At the ML-r2SCAN level, the (110) surface of Cu3Ge (space group Pmmn) shows a work function of 4.56 eV.

At the ML-r2SCAN level, the (112) surface of Ti2TaRe2Au2 (space group I4/mmm) shows a work function of 4.22 eV.

At the ML-r2SCAN level, the (103) face of Ta₆Nb₄O₇ (space group #139) shows a work function of 3.75 eV.

At the ML-r2SCAN level, the (101̄2) face of Nb₃VSn₂C₂ (space group #156) shows a work function of 3.72 eV.